These calculated values have been blurred a little, so none is exact

approximate r2SCAN gives interstitially diffusing Cu [+1] in SrTiO3 in I4/mcm (tetragonal) a migration barrier (in all three dimensions) of 1.55 eV.
approximate r2SCAN gives mobile interstitial Mn in charge state +2 in SiC in F-43m (3C, unpaired electrons: 5) a migration barrier (in all three dimensions) of 2.67 eV.
approximate HSE06 predicts that Si in interstitial configuration in charge state 0 in BN (hexagonal, unpaired electrons: 2) has a rate-limiting migration barrier (within the (0 0 1) plane) of 0.19 eV.
approximate r2SCAN gives interstitial N, q = -3 in zircon, ZrSiO4 an energy barrier for diffusion (excluding formation) (in all three dimensions) of 1.66 eV.
approximate r2SCAN gives interstitial S diffusion in HfO2 in P21/c (monoclinic, charge +2) a hopping barrier for long-range diffusion (within the (1 0 0) plane) of 2.39 eV.
approximate r2SCAN gives vacancy-mediated Si diffusion in In2O3 in Ia-3 (bixbyite, on In's site, paired with a vacancy of In, charge -2) a migration barrier (in all three dimensions) of 2.21 eV.
approximate HSE06 gives migration of interstitial Ti in GaAs in F-43m (zinc-blende, charge +2, unpaired electrons: 2) an activation energy for migration (in all three dimensions) of 1.51 eV.